Values estimated by a neural network for materials that may not exist

Task: estimate the ML-r2SCAN+rVV10 result for the (01-12) facet of As3S2 [R-3m, rhombohedral].
Answer: E_vac − EF 5.03 eV

Task: estimate the ML-DFT-r2SCAN result for the (010) facet of YMg4 [Cmcm, orthorhombic].
Answer: E_vac − EF 3.47 eV